Machine-learning estimates, not calculations

[estimated HSE06] 3C-SiC (space group F-43m), interstitial H next to interstitial Na: binding energy associated with H_i(-1) + Na_i(+1) → H_i–Na_i(0) = 0.89 eV
[ML-estimated HSE06] zinc-blende InP, K in place of one In atom paired with interstitial H: binding energy of the neutral pair = 2.06 eV
[ML-estimated HSE06] monoclinic HfO2, B_Hf-C_O pair: binding energy (positive if they attract) (B_Hf(-1) + C_O(+2) → B_Hf–C_O(+1)) = 3.84 eV
[ML-predicted HSE06] wurtzite GaN (space group P63mc), interstitial O beside an extra, interstitial Ga atom: charge-neutral pair binding energy = 2.78 eV
[ML-predicted HSE06] c-In2O3, Mn occupying one In site next to the In monovacancy: association energy for Mn_In(0) + v_In(0) → Mn_In–v_In(0) = 0.63 eV
[estimated HSE06] silicon, Te substituting for Si immediately neighbouring an interstitial Co atom: reaction energy gain for Te_Si(+1) + Co_i(+1) → Te_Si–Co_i(+2) = -0.22 eV
[ML-predicted HSE06] Hf0.5Zr0.5O2 in hafnia's polar orthorhombic form, with Hf and Zr in alternate (001) planes, nearest-neighbor pair of a Mn_i interstitial and Ca replacing a Hf atom: binding energy for all-neutral constituents = 5.3 eV
[ML-HSE06] ZrSiO4 (space group I41/amd), F_O-Hf_Zr pair: binding energy for F_O(+1) + Hf_Zr(0) → F_O–Hf_Zr(+1) = 0.07 eV